amorphous S78Zr22 by ML-r²SCAN+rVV10 (remark: a learned potential made the glass) => Young's modulus 28.5 GPa
orthorhombic BaY3ZrBiSeS4 in C2221 by ML-hybrid DFT (HSE06) => estimated band gap 0.00 eV
orthorhombic lanthanum zinc gold oxide (LaZnAuO4) in Pmc21 by ML-DFT (r2SCAN) => shear modulus 41.6 GPa
Be2Sb2O7 in P-1 by ML-DFT (r2SCAN) => electronic permittivity by r2SCAN 3.73
orthorhombic TiTaCo intermetallic in Fddd, (110) slab by ML-DFT (r2SCAN) => work function 3.93 eV
monoclinic K2InAlSn4 intermetallic in Cc by ML-DFT (r2SCAN) => estimated band gap 0.66 eV
monoclinic lanthanum carbide (La4C7) in P21/c, substitutional N impurity at the C site (NC) by ML-r²SCAN with HSE06 band edges (remark: further charges may be stable) => transition level above valence band (+1/0) 0.87 eV
a-SiO2/(Li,Ta)O_x/a-HfO2 (interlayer with Li:Ta = 50:50 and 3.6×10¹⁴ cations cm⁻²) by ML-DFT (r2SCAN) (remark: a learned potential made the glass; this method failed a lab check; the HfO2 is largely crystalline) => threshold shift -0.634 V
orthorhombic calcium yttrium silver sulfide (CaYAgS3) in Cmcm by ML-HSE06+D3 => estimated band gap 2.63 eV
CdAlSbTe in R3m, Mg on Al's site by ML-r²SCAN+rVV10 with HSE06 band edges (remark: further charges may be stable) => transition level above valence band (0/-1) 0.03 eV
rhombohedral SrZn3(CO3)4 in R32, substitutional Al impurity at the Zn site (AlZn) by ML-r²SCAN with HSE06 band edges (remark: further charges may be stable) => transition level above valence band (0/-1) 5.22 eV
tetragonal scandium gallium oxide (Sc6Ga4O15) in P-4c2 by ML-DFT (r2SCAN) => electronic permittivity 4.06